Compound, Symmetry, System, Theory, Remark, Result
melt-quenched amorphous Bi-Zr-Mg-Ga-O (cation ratio Bi:Zr:Mg:Ga = 52:23:18:7), -, -, ML-r2SCAN with HSE06's shift, a learned potential made the glass; this method failed a lab check, estimated Tauc optical gap 3.42 eV
ordered CuSe0.5Te0.5, R3m, -, ML-r2SCAN+rVV10, -, bulk modulus B 71 GPa
SrSn0.5Ti0.5O3–KNbO3 heterointerface on CaZrO3(001), -, -, an ML model of a dielectric-dependent hybrid + SOC, this method failed a lab check, conduction-band offset (KNbO3 minus SrSn0.5Ti0.5O3) -1.86 eV
"I4/mmm TaNi2(110) on R-3m Tl2O(0001), fit 2", -, -, ML-r2SCAN+rVV10 with HSE06 band edges, this method failed a lab check, Schottky barrier height for electrons -0.23 eV
Er2Cu(SO4)2(TeO3)2, P-1, -, ML-r²SCAN, without LO-TO splitting, highest-frequency Γ mode without LO–TO splitting 1190 1/cm
orthorhombic Cd2GeAs4(100) on top of tetragonal AgAlSe2(110), -, -, ML-r2SCAN+rVV10 with HSE06 band edges, -, valence-band offset (Cd2GeAs4 minus AgAlSe2) 1.03 eV
Zr(FVO3)2, P-3m1, -, ML-r2SCAN+rVV10, -, bulk modulus B 46.0 GPa
SrPd2F8, C2/m, -, ML-r²SCAN, -, shear modulus 15.1 GPa
Li3Al2Ga2AgO8, Pbam, -, ML-r²SCAN, -, bulk modulus B 158 GPa
Cu2MgSiSe3S, Pmn2_1, -, ML-r²SCAN, -, bulk modulus B 68 GPa
Cu(001) on Mg2SiO4(100) (olivine structure), -, -, ML-r2SCAN+rVV10 with HSE06 band edges, -, Schottky barrier height for electrons 3.30 eV
Bi3O2S3, I4/mmm, "carbon substituting for oxygen (CO), in the growth limit that most favours this defect", ML-r2SCAN+rVV10 with HSE06 band edges, further charges may be stable, defect formation energy with EF halfway between the VBM and CBM 4.29 eV